compound & method & remark & low-frequency dielectric constant \\
\hline
glassy Ti₀.₆₄Sc₀.₂₇Si₀.₀₉O₁.₈₆₅ & ML-DFT (r2SCAN) & a learned potential made the glass & 23.6 \\
glassy Sn₀.₅₇Ga₀.₁₈Zn₀.₁₅In₀.₁O₁.₇₁ & ML-DFT (r2SCAN) & a learned potential made the glass & 14.4 \\
amorphous Sb8Sr69Se23 & ML-DFT (r2SCAN) & a learned potential made the glass & 15.2 \\
glassy Ta₀.₆₂Zr₀.₃₁Ca₀.₀₇O₂.₂₄ & ML-DFT (r2SCAN) & a learned potential made the glass & 19.8 \\
glassy Si-N-H (21 at.% N and 17 at.% H, balance Si, density 2.447 g/cm³) & ML-DFT (r2SCAN) & a learned potential made the glass & 13.3 \\
glassy Si₀.₅₈Ga₀.₄₂O₁.₇₉ & ML-DFT (r2SCAN) & a learned potential made the glass & 5.93 \\
glassy Si₀.₇₉Al₀.₁₆B₀.₀₅O₁.₉ & ML-DFT (r2SCAN) & a learned potential made the glass & 4.10 \\
glassy Ta₀.₆₉W₀.₁₇Ti₀.₁₄O₂.₅₁₅ & ML-DFT (r2SCAN) & a learned potential made the glass & 18.7 \\
glassy Mg₀.₆₄B₀.₃₆O₁.₁₈ & ML-DFT (r2SCAN) & a learned potential made the glass & 7.9 \\
glassy Ge₀.₃₈As₀.₂₇Se₀.₃₅ & ML-DFT (r2SCAN) & a learned potential made the glass & 17.5 \\
amorphous Ge59Nb24Hf17 oxide & ML-DFT (r2SCAN) & a learned potential made the glass & 9.9 \\
amorphous As38Se60Sb2 & ML-DFT (r2SCAN) & a learned potential made the glass & 11.9 \\